Within ML-DFT (r2SCAN), amorphous Ti61W26Al9La4 oxide (remark: a learned potential made the glass) is found to have a static relative permittivity ε_r of 19.9.

Within ML-DFT (r2SCAN), glassy Si28Se34S38 (at.%) (remark: a learned potential made the glass) is found to have a static relative permittivity ε_r of 5.05.

Within ML-DFT (r2SCAN), glassy SnO2–WO3–SiO2–GeO2 (62 mol% SnO2, 17 mol% WO3, 11 mol% SiO2, 10 mol% GeO2) (remark: a learned potential made the glass) is found to have a static relative permittivity ε_r of 12.0.

amorphous Zn52Cu48 oxide was studied in ML-DFT (r2SCAN) (remark: a learned potential made the glass), where its static relative permittivity ε_r equals 13.0.

Within ML-DFT (r2SCAN), glassy Hf0.55Al0.3Ge0.15O0.98N0.58 (remark: a learned potential made the glass) is found to have a static relative permittivity ε_r of 17.2.

glassy Ta12Se80S8 (at.%) was studied in ML-DFT (r2SCAN) (remark: a learned potential made the glass), where its static relative permittivity ε_r equals 10.5.

Within ML-DFT (r2SCAN), amorphous Fe62Ta29Sn9 oxide (remark: a learned potential made the glass) is found to have a static relative permittivity ε_r of 16.6.

Within ML-DFT (r2SCAN), glassy SiO2–MgO–WO3 (72 mol% SiO2, 24 mol% MgO, 4 mol% WO3) (remark: a learned potential made the glass) is found to have a static relative permittivity ε_r of 5.27.

Within ML-DFT (r2SCAN), glassy Si0.97Al0.03O1.21N0.52 (remark: a learned potential made the glass) is found to have a static relative permittivity ε_r of 5.20.

Within ML-DFT (r2SCAN), glassy Ta2O5–TiO2 (65.3 mol% Ta2O5, 34.7 mol% TiO2) (remark: a learned potential made the glass) is found to have a static relative permittivity ε_r of 20.9.

glassy Ta2O5–HfO2–SrO (27.4 mol% Ta2O5, 36.9 mol% HfO2, 35.7 mol% SrO) was studied in ML-DFT (r2SCAN) (remark: a learned potential made the glass), where its static relative permittivity ε_r equals 16.1.

glassy Zn42N43H15 (at.%, mass density 2.571 g cm⁻³) was studied in ML-DFT (r2SCAN) (remark: a learned potential made the glass), where its static relative permittivity ε_r equals 12.8.

glassy TiO2–Lu2O3 (88.3 mol% TiO2, 11.7 mol% Lu2O3) was studied in ML-DFT (r2SCAN) (remark: a learned potential made the glass), where its static relative permittivity ε_r equals 26.7.

Within ML-DFT (r2SCAN), glassy Al2O3–HfO2–Nb2O5 (56.1 mol% Al2O3, 37.4 mol% HfO2, 6.5 mol% Nb2O5) (remark: a learned potential made the glass) is found to have a static relative permittivity ε_r of 12.3.

amorphous Sb49Hf26S25 was studied in ML-DFT (r2SCAN) (remark: a learned potential made the glass), where its static relative permittivity ε_r equals 27.8.

Within ML-DFT (r2SCAN), amorphous In71Ni15Ge9Ba5 oxide (remark: a learned potential made the glass) is found to have a static relative permittivity ε_r of 15.0.

amorphous Hf41La32Pb27 oxynitride with 20% N was studied in ML-DFT (r2SCAN) (remark: a learned potential made the glass), where its static relative permittivity ε_r equals 23.3.

glassy ZnO–In2O3–WO3 (54.1 mol% ZnO, 17.6 mol% In2O3, 28.2 mol% WO3) was studied in ML-DFT (r2SCAN) (remark: a learned potential made the glass), where its static relative permittivity ε_r equals 15.0.

amorphous Lu80Nb20 oxynitride with 14% N was studied in ML-DFT (r2SCAN) (remark: a learned potential made the glass), where its static relative permittivity ε_r equals 18.6.

Within ML-DFT (r2SCAN), amorphous Y68Zr20Hf12 oxide (remark: a learned potential made the glass) is found to have a static relative permittivity ε_r of 20.0.

Within ML-DFT (r2SCAN), amorphous Al66Ni34 oxide (remark: a learned potential made the glass) is found to have a static relative permittivity ε_r of 9.7.

amorphous Si77Ni16B7 oxide was studied in ML-DFT (r2SCAN) (remark: a learned potential made the glass), where its static relative permittivity ε_r equals 4.28.

Within ML-DFT (r2SCAN), amorphous Ge75Al13B12 oxynitride with 18% N (remark: a learned potential made the glass) is found to have a static relative permittivity ε_r of 7.15.

glassy Ta2O5–PbO–TiO2–ZrO2 (50.4 mol% Ta2O5, 22.6 mol% PbO, 15 mol% TiO2, 12 mol% ZrO2) was studied in ML-DFT (r2SCAN) (remark: a learned potential made the glass), where its static relative permittivity ε_r equals 20.8.